Values estimated by a neural network for real and hypothetical materials (not first-principles results)

According to ML-DFT-r2SCAN, Sc$_4$CdPt$_5$ [P4/mmm] has a cohesive energy of 5.7 eV/atom.
At the ML-DFT-r2SCAN level, Co$_2$SAg$_2$ [P-3m1] shows a cohesive energy of 3.6 eV/atom.
At the ML-DFT-r2SCAN level, Na13Ca2Al2Rh2Pb2 [P63mc] shows a cohesive energy of 2.1 eV/atom.
At the ML-DFT-r2SCAN level, Al$_2$WO$_6$ [P-1] shows a cohesive energy of 6.4 eV/atom.
At the ML-DFT-r2SCAN level, La$_2$Ni$_4$ZnAl [P-3m1] shows a cohesive energy of 4.3 eV/atom.
At the ML-DFT-r2SCAN level, Rb$_2$KNiBr$_3$Cl$_3$ [I4/mmm] shows a cohesive energy of 2.9 eV/atom.
At the ML-DFT-r2SCAN level, FeNiCu$_4$ [C2/m] shows a cohesive energy of 4.1 eV/atom.
According to ML-DFT-r2SCAN, YIn2Rh2 [P4/mbm] has a cohesive energy of 4.7 eV/atom.
At the ML-DFT-r2SCAN level, NaLi2ScAs2 [P-3m1] shows a cohesive energy of 3.3 eV/atom.
At the ML-r²SCAN+rVV10 level, In$_4$P$_3$N [Amm2] shows a cohesive energy of 3.4 eV/atom.
According to ML-DFT-r2SCAN, RhIrCu [P4/nmm] has a cohesive energy of 5.5 eV/atom.
At the ML-DFT-r2SCAN level, K$_3$TiOF$_5$ [I4mm] shows a cohesive energy of 4.7 eV/atom.
According to ML-DFT-r2SCAN, Al2Ni3Ga3 [P63/mmc] has a cohesive energy of 4.1 eV/atom.
At the ML-DFT-r2SCAN level, PdInBa$_5$ [P4/mmm] shows a cohesive energy of 2.7 eV/atom.
According to ML-r²SCAN+rVV10, K2PoCl6 [Fm-3m] has a cohesive energy of 2.9 eV/atom.
At the ML-DFT-r2SCAN level, MnCdSiGe$_2$ [I-4m2] shows a cohesive energy of 3.3 eV/atom.
At the ML-DFT-r2SCAN level, Ag2Rh2PtS6 [C2/m] shows a cohesive energy of 4.0 eV/atom.
At the ML-DFT-r2SCAN level, Y$_4$TiNb$_2$Ge$_7$ [C222] shows a cohesive energy of 5.2 eV/atom.
According to ML-DFT-r2SCAN, Ba$_4$CaO$_5$ [P3m1] has a cohesive energy of 5.2 eV/atom.
According to ML-DFT-r2SCAN, Ta$_5$Ga$_2$Sn [Fmmm] has a cohesive energy of 6.3 eV/atom.
According to ML-DFT-r2SCAN, Sr$_2$Pt$_3$Si$_5$ [P-1] has a cohesive energy of 5.2 eV/atom.
At the ML-r²SCAN+rVV10 level, Li₃H₁₀BaNO₉P₃ [P1̄] shows a cohesive energy of 4.3 eV/atom.
At the ML-DFT-r2SCAN level, ScMnNi$_2$Bi [Pbam] shows a cohesive energy of 4.0 eV/atom.
According to ML-DFT-r2SCAN, Ca$_3$ZnAs$_{12}$Rh$_4$ [R-3m] has a cohesive energy of 3.8 eV/atom.
At the ML-DFT-r2SCAN level, Ti2NiAu [P4/mmm] shows a cohesive energy of 4.7 eV/atom.
At the ML-DFT-r2SCAN level, Os$_4$Zn$_3$ [P6$_3$/m] shows a cohesive energy of 5.1 eV/atom.
At the ML-r²SCAN+rVV10 level, Y4GeSe2 [Cmcm] shows a cohesive energy of 5.4 eV/atom.
According to ML-DFT-r2SCAN, Mo2Ti5NbCo2 [P4/mbm] has a cohesive energy of 5.2 eV/atom.
According to ML-DFT-r2SCAN, Ti$_5$AgBi$_3$ [P6$_3$/mcm] has a cohesive energy of 3.9 eV/atom.
At the ML-DFT-r2SCAN level, Zr$_2$WZn [P4/mmm] shows a cohesive energy of 5.3 eV/atom.
According to ML-DFT-r2SCAN, Mg$_3$Pt$_8$Al$_3$ [C2/m] has a cohesive energy of 5.2 eV/atom.
According to ML-r²SCAN+rVV10, Na$_6$WNiAs$_4$ [I222] has a cohesive energy of 3.1 eV/atom.